Estimated by a model fitted to DFT

According to estimated r2SCAN+rVV10, Pm-3n V3Sn(100) on Fdd2 Ag2O3(010) (remark: this method failed a lab check: work of separation) has a work of interfacial separation of 8.12 J m-2. At the estimated r2SCAN+rVV10 level, the SrF2(110) (fluorite structure)–Tl(0001) interface (remark: this method failed a lab check: a work of adhesion's change between two substrates) shows a work of separation (WoS) of 0.34 J m-2. At the estimated r2SCAN+rVV10 level, the bcc Ta(110)/cubic Fe4N(100) interface shows a work of interfacial separation of 5.3 J m-2. According to estimated r2SCAN+rVV10, the body-centered tetragonal In(101)/orthorhombic Ca2SiO4(010) interface (remark: this method failed a lab check: work of separation) has a work of interfacial separation of 0.77 J m-2. According to estimated r2SCAN+rVV10, the rhombohedral Bi(01-15)/anti-Ruddlesden-Popper Ca4P2O(101) interface (remark: this method failed a lab check: work of separation) has a work of interfacial separation of 1.01 J m-2. According to estimated r2SCAN+rVV10, P63/mmc VP(10-10) on P6/mmm LaGa2(0001) has a work of interfacial separation of 2.26 J m-2. At the estimated r2SCAN+rVV10 level, P21/c BaO2H2(001) on R-3m Sr2NI(0001) shows a work of interfacial separation of 0.24 J m-2. At the estimated r2SCAN+rVV10 level, the fcc Ag(111)/cubic Co2MnSi(110) interface shows a work of interfacial separation of 2.58 J m-2.